Q: What does ML-DFT (r2SCAN) give for the P2Pd15(01-12) surface (space group #148)?
A: The surface energy γ is 1.50 J m⁻².

Task: estimate the ML-DFT (r2SCAN) result for Sn in the W matrix (T = 700 K).
Answer: free energy change per solute atom on segregation from the bulk to grain boundaries -1.54 eV

Task: estimate the ML-DFT (r2SCAN) result for Li2Ag6Ge3O11 (space group R3m) (at 300 K).
Answer: lattice thermal conductivity κ_l in the absence of isotopic disorder 1.52 W m⁻¹ K⁻¹

Q: What does ML-r2SCAN on a learned potential's paths give for zinc vacancy (V_Zn) diffusion in Cs6Mn4Se11Zn4 (space group #160) (ion charge: 2, path: the easiest)?
A: The migration energy ΔE_m is 1.10 eV.

Task: estimate the ML-DFT (r2SCAN) result for the dilute limit of Ta doping in gallium (space group #194).
Answer: solution energy relative to the elemental solute 0.37 eV

Q: What does ML-DFT (r2SCAN) give for FeCo2Si3 (space group Pnma)?
A: The ω_p is 2.59 eV.

Task: estimate the ML-DFT (r2SCAN) result for Sc3Te (space group #63).
Answer: ΔE_f -0.68 eV per atom

Task: estimate the ML-r2SCAN+rVV10 result for the Ni3SnTe4(110) surface (space group #223).
Answer: surface energy γ 0.47 J m⁻²

Task: estimate the ML-DFT (r2SCAN) result for V_Se[0] in La3SbSe4Sr (space group #62) (Se-rich regime).
Answer: defect formation enthalpy ΔH_f 4.27 eV

Q: What does ML-r2SCAN with HSE06's shift give for amorphous Si63Te29Sc8 oxide (remark: a learned potential made the glass; this method failed a lab check)?
A: The estimated Tauc band gap is 4.22 eV.

Task: estimate the ML-DFT (r2SCAN) result for Hf2Sc9RhN5 (space group P-43m).
Answer: bulk modulus 133 GPa

Task: estimate the ML-r2SCAN+rVV10 result for Fe25La2P12 (space group #55) (remark: without LO-TO splitting).
Answer: top zone-centre optical mode 446 1/cm

Task: estimate the ML-r2SCAN+rVV10 result for ClGeI2Rb (space group #8).
Answer: estimated E_g 0.81 eV

Q: What does ML-HSE06+SOC give for Zn0.75Mg0.25S0.625Se0.375/Al0.6875Ga0.3125As0.875P0.125 on AlAs(001) (remark: this method failed a lab check)?
A: The valence band offset of the first layer with respect to the second layer is -1.08 eV.

Q: What does ML-RPBE give for the (130) surface of Ti6SnN3 (space group Cmcm)?
A: The RPBE ΔE_ads(*N) is -2.18 eV.

Task: estimate the ML-DFT (r2SCAN) result for MgReRu2 (space group #225).
Answer: modulus of rigidity 120 GPa

Q: What does ML-r2SCAN+rVV10 give for amorphous Te0.55Ba0.19Si0.16S0.1 (remark: a learned potential made the glass)?
A: The energy of formation is -0.58 eV per atom.

Q: What does ML-rev-vdW-DF2 give for GeNiP2Ti2 (space group #63)?
A: The ΔE_f is -0.91 eV per atom.

Q: What does ML-r2SCAN+rVV10 give for tetragonal Zr2Ni (110) deposited on tetragonal ZrH2 (101) (remark: this method failed a lab check)?
A: The work of separation is 2.93 J m⁻².

Task: estimate the ML-r2SCAN+rVV10 result for BiLiS4Se2Y2 (space group #2) (remark: without LO-TO splitting).
Answer: top zone-centre optical mode 348 1/cm

Task: estimate the ML-DFT (r2SCAN) result for the (011) surface of AlSbO4 (space group P2/c) (from the bulk band edges).
Answer: ionisation energy 7.83 eV

Q: What does an ML model of a learned potential give for amorphous Ge41Te31Se28?
A: The density (d) is 4.90 g/cc.

Q: What does ML-r2SCAN+rVV10 give for Ge and Sb on each other's sites in GeSb4Se7 (space group P-3m1) (charge: 0)?
A: The energy required to interchange two atoms on nearby lattice sites is 0.00 eV.

Q: What does ML-DFT (r2SCAN) give for La2Sn5 on an InAs (001) substrate?
A: The interfacial energy γ is -0.12 J m⁻².